- amorphous Ge24Ga13As7Se56: ML-r²SCAN+rVV10 (remark: a learned potential made the glass) density 4.6 g/cm^3